ML-DFT-r2SCAN predicts that cubic BaBe3Sn4O12 (barium beryllium tin oxide) (Im-3) has an estimated lowest direct energy gap with spin–orbit effects of 2.9 eV.
ML-r2SCAN+U shifted to the HSE06 gap gives monoclinic PbCr6O11 (lead chromium oxide) (Cc) a refractive index n (λ = 589 nm) of 2.6.
ML-DFT-r2SCAN gives Cu2Al2O5 (Fmmm) a phonon cut-off frequency ν_max of 821 cm-1.
ML-r2SCAN+rVV10 gives trigonal Sc2PCl2 (P-3m1) an rms band velocity at the Fermi level of 4.8 ×10⁵ m/s.